Estimates from a network trained on simulations:

When tetragonal Zr₃TiNO₁₀ (P4₂/mnm, #136) is calculated with ML-r2SCAN+rVV10, the shear elastic modulus is 73 GPa.